Machine-learning estimates, not calculations

Calculations on orthorhombic V2MoO8(010)/monoclinic As2Te3(001) with estimated r2SCAN+rVV10 yield a work of separation of 0.65 J/m².
Calculations on cubic CuCl(110)/orthorhombic Ta3N5(001) with estimated r2SCAN+rVV10 yield a work of separation of 1.32 J/m².
With estimated r2SCAN+rVV10, we obtain for Fm-3m K2Pt(111) on Fm-3m LiBr(100) a work of separation of 0.21 J/m².
With estimated r2SCAN+rVV10, we obtain for monoclinic HfTe3(001)/tetragonal Nd2O2Te(103) (remark: this method failed a lab check: work of separation) a work of separation of 0.6 J/m².
With estimated r2SCAN+rVV10, we obtain for rhombohedral RbSmO2(0001)/trigonal BaMg2Sb2(10-11) a work of separation of 0.23 J/m².
Calculations on fcc Rh(110)/hexagonal MoSe2(0001) with estimated r2SCAN+rVV10 (remark: this method failed a lab check: work of separation) yield a work of separation of 1.48 J/m².
Calculations on the Cu(001)/NaTaO3(010) (orthorhombic perovskite structure) interface with estimated r2SCAN+rVV10 (remark: this method failed a lab check: a work of adhesion's change between two substrates) yield a work of separation of 0.66 J/m².
Calculations on the Sc(0001)/BaO(001) (rock salt structure) interface with estimated r2SCAN+rVV10 (remark: this method failed a lab check: a work of adhesion's change between two substrates) yield a work of separation of 1.33 J/m².
Calculations on hexagonal Pr(0001)/tetragonal WSi2(001) with estimated r2SCAN+rVV10 yield a work of separation of 3.5 J/m².
Calculations on CrB-type NiB(110)/hexagonal FeSn(10-10) with estimated r2SCAN+rVV10 yield a work of separation of 2.34 J/m².
Calculations on hexagonal Tc(0001)/cubic TiW(111) [bcc (111)] with estimated r2SCAN+rVV10 yield a work of separation of 4.64 J/m².
With estimated r2SCAN+rVV10, we obtain for antifluorite Ir2P(110)/TaN(10-10) [P-6m2] a work of separation of 2.35 J/m².